Estimated by a model fitted to DFT

Crystal	Theory	Remark	Work of separation [J/m²]
tantalum triselenide (10-1)/platinum (111)	ML-estimated r2SCAN+rVV10	-	1.05
aluminum antimonide (110)/hafnium silicate (100)	ML-estimated r2SCAN+rVV10	-	1.05
molybdenum (111)/scandium diboride (10-11)	ML-estimated r2SCAN+rVV10	-	3.59
Pm-3m ZrRu(110) on Pm-3m YMg(110)	ML-estimated r2SCAN+rVV10	-	2.93
TiRu (100)/Nb3Pt (111)	ML-estimated r2SCAN+rVV10	-	4.75
Zr3Al3C5 (0001)/PdCoO2 (01-15)	ML-estimated r2SCAN+rVV10	-	3.57
CaTi2O4 (010)/Cu2CdSiS4 (110)	ML-estimated r2SCAN+rVV10	this method failed a lab check: work of separation	1.4
Pmmn Cu3Ge(100) on R-3m Sr2NI(10-14)	ML-estimated r2SCAN+rVV10	this method failed a lab check: work of separation	1.03
Cu3Au (111)/tantalum borate (110)	ML-estimated r2SCAN+rVV10	this method failed a lab check: work of separation	1.09
Ce(111) on TiAl-ended Ti3AlN(111) (antiperovskite structure)	ML-estimated r2SCAN+rVV10	this method has passed no lab check, and failed one on pairs that react	2.85
F-43m CdS(110) on Pnma YCuS2(100)	ML-estimated r2SCAN+rVV10	-	0.44
P213 PtAl(110) on P-3m1 Ba3MgNb2O9(11-20)	ML-estimated r2SCAN+rVV10	this method failed a lab check: work of separation	1.56
Pm-3n Mo3Si(110) on Fddd RuGa2(111)	ML-estimated r2SCAN+rVV10	this method failed a lab check: work of separation	4.01
NdHg (110)/erbium oxyselenide (0001)	ML-estimated r2SCAN+rVV10	this method failed a lab check: work of separation	1.6
nickel monoboride (111)/NbIr3 (100)	ML-estimated r2SCAN+rVV10	-	4.68
ScPt (110)/Ti3O (0001)	ML-estimated r2SCAN+rVV10	-	3.43